Machine-learning estimates, not calculations

P212121 BaGeO3(001) on C2/c Ta2O5(100) by ML-r2SCAN+rVV10 => work per unit area to separate the interface into two free surfaces 0.89 J/m²
I41md TaAs(101) on Cmcm ScSi(111) by ML-r2SCAN+rVV10 => work per unit area to separate the interface into two free surfaces 2.37 J/m²
BaSnO<sub>3</sub>(100) (Pm-3m) on LiAlSi(100) (F-43m) by ML-r2SCAN+rVV10 => work per unit area to separate the interface into two free surfaces 3.24 J/m²
Co<sub>2</sub>Si(101) (Pnma) on Co(100) (Fm-3m) by ML-r2SCAN+rVV10 => work per unit area to separate the interface into two free surfaces 4.51 J/m²
HfO<sub>2</sub>(101) (P4<sub>2</sub>/nmc) on Na<sub>3</sub>OCl(110) (Pm-3m) by ML-r2SCAN+rVV10 => work per unit area to separate the interface into two free surfaces 0.54 J/m²
P41212 Ti5Si4(001) on Cmc21 Ag2GeS3(100) by ML-r2SCAN+rVV10 (remark: this method failed a lab check: work of separation) => work per unit area to separate the interface into two free surfaces 2.25 J/m²
R-3m Sb(0001) on C2/m In2Ge2O7(010) by ML-r2SCAN+rVV10 (remark: this method failed a lab check: work of separation) => work per unit area to separate the interface into two free surfaces 0.61 J/m²
Fd-3m LuRh2(100) on Fm-3m VN(100) by ML-r2SCAN+rVV10 => work per unit area to separate the interface into two free surfaces 2.4 J/m²
Tl(10-11) (P6<sub>3</sub>/mmc) on Bi<sub>2</sub>GeO<sub>5</sub>(110) (Cmc2<sub>1</sub>) by ML-r2SCAN+rVV10 (remark: this method failed a lab check: work of separation) => work per unit area to separate the interface into two free surfaces 0.7 J/m²
Fe(110)/B-terminated aluminium diboride-structured AlB<sub>2</sub>(0001) by ML-r2SCAN+rVV10 (remark: this method has passed no lab check, and failed one on pairs that react) => reversible work per unit area to separate the interface into two free surfaces 4.35 J/m²
Lu(0001) (P6<sub>3</sub>/mmc) on Ti(10-10) (P6<sub>3</sub>/mmc) by ML-r2SCAN+rVV10 => work per unit area to separate the interface into two free surfaces 3.45 J/m²
La<sub>2</sub>Si<sub>2</sub>O<sub>7</sub>(001) (P2<sub>1</sub>/c) on TiO<sub>2</sub>(101) (P4<sub>2</sub>/mnm) by ML-r2SCAN+rVV10 => work per unit area to separate the interface into two free surfaces 1.75 J/m²